ScAlIr21N8 (space group Pmmm); ML-DFT-LDA; predicted band gap 0.00 eV